crystal; space group; method; static εr
AsCdSbSr2; Cmc21; ML-r²SCAN and r²SCAN+rVV10; 16
K2PdF6; Fm-3m; ML-DFT-r2SCAN; 4.7
Ag2S3Se4Y2Zn3; Cm; ML-r²SCAN and r²SCAN+rVV10; 13
AgCr2KO7; P-3; ML-DFT-r2SCAN; 8
Ba5Sc6O14; Cmc21; ML-DFT-r2SCAN; 16
BCl2KMn2O3; R32; ML-DFT-r2SCAN; 6.3
GeMn3Se4; Pmn21; ML-r²SCAN and r²SCAN+rVV10; 12
Li2SnTe3; Cc; ML-r²SCAN and r²SCAN+rVV10; 9
CsH6LiOs; P-1; ML-DFT-r2SCAN; 7
CaO16Sc8Sr3; P2; ML-DFT-r2SCAN; 20
CdGa2O4; P-1; ML-r²SCAN0; 10
K2LiSm3Te6; C2/c; ML-r²SCAN and r²SCAN+rVV10; 15
La4O8Pt; C2/m; ML-r²SCAN+U and HSE06; 17
LaTaO4; P2/c; ML-DFT-HSE06; 17
BiBSb6Se12; R-3; ML-r²SCAN and HSE06; 42
BiAgS2; P3m1; ML-r²SCAN+rVV10; 52
ScGeBO5; P-1; ML-r²SCANh; 12
AlHfBO5; P212121; ML-DFT-r2SCAN; 12
Co2TiO4; Imma; ML-r²SCAN+U and HSE06; 45
ScKTe2; R-3m; ML-DFT-HSE06; 14
Fe3H2N2O10; P21/c; ML-r²SCAN+U and HSE06; 9
NaPrS4Si; P21; ML-r²SCAN and r²SCAN+rVV10; 11
Na(C2H5F2N)(NF3); Aea2; ML-DFT-r2SCAN; 3.8
Cr2S4Y; P1; ML-r²SCAN and r²SCAN+rVV10; 17